GaPO₄ in P3₁21, #152, F_O defect, optimal growth conditions for forming the defect by ML-r²SCAN with HSE06 band edges (remark: further charges may be stable) → formation energy with Fermi level in mid gap 0.70 eV
amorphous Si85Na15 oxide by ML-r2SCAN (remark: a learned potential made the glass) → static dielectric constant 4.61
Ti₁₂CoCuTe₄ in P2/m, #10 by ML-r2SCAN → estimated band gap 0.00 eV
CdSrMoO₄ in Imma, #74 by ML-r²SCAN+U → energy of formation -2.18 eV/atom
LiAlP₂S₆ in C2/c, #15 by ML-HSE06 → estimated band gap 3.59 eV
TlAgTe in I4/m, #87, Te_Ag defect, optimal growth conditions for forming the defect by ML-r²SCAN+rVV10 with HSE06 band edges (remark: further charges may be stable) → formation energy with Fermi level in mid gap 1.09 eV
Mg₂GaNbO₆ in R3, #146 by ML-r2SCAN (remark: without LO-TO splitting) → top optical phonon 777 cm-1
amorphous Ge41Si17Ga10Se14Te18 by an ML model of a learned potential → density 4.67 g/cm³
junction between LaScO₃ and Ba₀.₅Ca₀.₅HfO₃ on LaScO₃(001) by an ML model of a dielectric-dependent hybrid + spin-orbit coupling (remark: this method failed a lab check) → hole barrier from the first layer into the second 0.55 eV
Ag7S4 in P-43m, (100) surface by ML-RPBE → adsorption energy of C by RPBE 3.90 eV
RbN₃(112)/cubic ZrO₂(110) interface by ML-r²SCAN+rVV10 with HSE06 band edges → valence offset (film less substrate) -0.18 eV
Cd₅Si₂P₆ in Pbam, #55 by ML-r²SCAN+rVV10 → mean electron mass 0.155 m_e
junction between In₀.₃₇₅Ga₀.₆₂₅As and Al₀.₁₂₅Ga₀.₈₇₅As on GaP(001) by ML-HSE06 + spin-orbit coupling (remark: this method failed a lab check) → hole barrier from the first layer into the second 0.24 eV
Au₅SnAl₂ in I4/mmm, #139 by ML-r2SCAN → shear modulus 17.6 GPa
Pd(001) on top of Pd₂Si(101̄1) (Fe2P type) by ML-r²SCAN+rVV10 (remark: this method failed a lab check) → work of separation 3.34 J/m²
NpAg₂Si₂ in I4/mmm, #139, (001) face by ML-r2SCAN → work function 3.62 eV
EuPtSbO6 in P-31c by ML-HSE06 → estimated band gap 2.36 eV
Ca₂Y₂O₅ in P4/mmm, #123 by ML-HSE06 → estimated band gap 3.25 eV
KNb0.75Sb0.25O3/SrZrO3 on PrScO3(001) by an ML model of a dielectric-dependent hybrid + spin-orbit coupling (remark: this method failed a lab check) → hole barrier from the first layer into the second 0.34 eV
In7GaO12 in P21/c by ML-r2SCAN → shear modulus 69 GPa
amorphous HfO₂-SiO₂-Al₂O₃ (45.3 mol% SiO₂ and 5.3 mol% Al₂O₃, balance HfO₂) by ML-r2SCAN (remark: a learned potential made the glass) → static dielectric constant 9.7
ZrSiO₄ in I4₁/amd, #141, Cl_O defect, optimal growth conditions for forming the defect by ML-r²SCAN with HSE06 band edges (remark: further charges may be stable) → formation energy with Fermi level in mid gap 1.97 eV
Co2GaSn2 in P-3m1, (0001) surface by an ML model of the study of adsorption in HSE06+D4 (starting from r²SCAN's structures) → adsorption energy of H by HSE06+D4 -0.18 eV
Hf₂Ti₁₄AlZn₇Si₈ in P4/mbm, #127 by ML-r2SCAN → energy of formation -0.56 eV/atom